## trigonal Al₃Cu₃RhSe₃S (P3m1, trigonal)
ML-r²SCAN results
elastic constant (C12): 66 GPa

## hexagonal Sb₂Ir₁₂P₇ (P-6, hexagonal)
ML-r²SCAN results
states at Fermi level with spin-orbit coupling: 0.363 per eV per atom

## hexagonal NaMg(CO₃)F (P-62m, hexagonal)
ML-DD-r²SCANH with spin-orbit coupling results
excess of the least direct gap over the band gap by DD-r2SCANH: 0.011 eV

## orthorhombic Ba₂RhPdIn₄ (Amm2, orthorhombic)
ML-r²SCAN results
universal anisotropy index: 1.07

## Ge4HAl5 (P21/c)
ML-HSE results
predicted least direct gap: 1.07 eV

## monoclinic Fr₂KHoF₆ (P2₁/c, monoclinic)
ML-HSE results
refractive index: 1.473

## Sc3PdIn5 (P-62m)
ML-r²SCAN results
reflectance (450 nm): 50.4 %

## orthorhombic La₄SnC₂P (Ibam, orthorhombic)
ML-r²SCAN results
interband ε2 (0.5 eV): 17.7

## orthorhombic CaPdAl (Pnma, orthorhombic)
ML-r²SCAN results
colour CIELAB (L*): 81.8

## orthorhombic Y₉Mn₆Sn₂₀Ge₂₀ (Immm, orthorhombic)
ML-r²SCAN results
resistivity times mean free path: 34.2 ×10⁻¹⁶ Ω m²

## triclinic C₁₄H₁₁FN₂OSe (P-1, triclinic)
ML-r²SCAN with spin–orbit coupling results
valence spin splitting: 0.00 meV

## rhombohedral Zn₂MnI₆ (R3, rhombohedral)
ML-r²SCAN+U and HSE06 results
largest longitudinal g: 54 mV m/N

## Ge(SeO3)2 (P21/c)
ML-r²SCAN results
isochoric specific heat at 298 K: 0.493 J/(g K)

## tetragonal LiBiOSe (P4/nmm, tetragonal)
ML-r²SCAN results
highest polar longitudinal frequency: 542 cm-1

## orthorhombic BaTiO₃ (010)/monoclinic In₂Ge₂O₇ (111) interface
ML-r²SCAN+rVV10 results
interface dipole: -0.43 eV

## monoclinic Na₃GaNp₂S₆ (C2/m, monoclinic)
ML-r²SCAN shifted to the HSE06 gap results
onset of direct absorption at 1 per μm: 1.42 eV

## orthorhombic CaAu₂In₃ (Pmc2₁, orthorhombic)
ML-r²SCAN results
elastic constant (C66): 24.5 GPa

## rhombohedral Sr₂Mg₃Ga₃ (R3m, rhombohedral)
ML-r²SCAN results
states at the Fermi level: 0.440 per eV per atom

## amorphous C81H19 at 2.857 g/cm³
ML-r²SCAN+rVV10 results
remark: a learned potential made the glass; the potential biases the coordination
mean coordination: 3.6

## tetragonal ordered KBr₀.₅Cl₀.₅ (P-4m2, tetragonal)
ML-r²SCAN+rVV10 results
hole density of states mass: 6.0 m_e

## Mn4Cr3NiSb4O24 (Cm)
ML-r²SCAN+U+rVV10 results
isochoric specific heat at 298 K: 0.491 J/(g K)

## Ca3CuAl3Ge2 (P-62m)
ML-r²SCAN results
bulk over shear modulus: 1.231

## orthorhombic HfInIr (Imma, orthorhombic)
ML-r²SCAN results
spin polarisation of current: 7 %

## hexagonal Hg₃SbSe₄I (P6₃mc, hexagonal)
ML-r²SCAN+rVV10 shifted to the HSE06 gap results
efficiency of an ideal solar cell 0.5 μm thick by direct absorption: 18.5 %